Estimates, from a fitted model

# ML-estimated melting temperature [K]; ML-estimated Debye temperature Θ_D [kelvin]; ML-estimated volume per atom [Å³]
FeW: 2105 385 13.20
Cr<sub>3.39</sub>Pt<sub>0.61</sub>: 1852 462 12.71
TaHg<sub>2</sub>N<sub>3</sub>: 1217 211 15.20
Lu<sub>2</sub>Au<sub>5</sub>F<sub>21</sub>: 644 170 15.10
Rh<sub>2</sub>CrGe: 1682 332 13.57
SmTaGe<sub>2</sub>Pt<sub>2</sub>Au: 1569 216 17.88
Nb<sub>3</sub>AlO<sub>9</sub>: 1770 537 12.09
Tb<sub>2</sub>Se<sub>0.3</sub>S<sub>2.7</sub>: 1905 282 22.7
Dy<sub>3</sub>BeI<sub>2</sub>Br<sub>9</sub>: 800 127 33.9
Na7ClO7: 930 412 13.35
LiTa3: 2003 253 17.22
Na<sub>5</sub>AlSi<sub>2</sub>: 935 327 25.6
Ni<sub>3</sub>In<sub>2</sub>O<sub>2</sub>: 1269 300 12.86
Fe<sub>20</sub>Rh<sub>2</sub>Pr: 1560 387 13.19
Ta5Pb3: 1789 191 20.3
SnVPt: 1491 264 18.52
Cr<sub>2</sub>P<sub>2</sub>Ni: 1491 492 12.20
Pd3Ge2Se2: 929 221 18.10
O<sub>18</sub>H<sub>19</sub>: 228 341 8.73
Rb<sub>2</sub>La<sub>5</sub>Fe<sub>3</sub>O<sub>13</sub>: 1881 362 14.98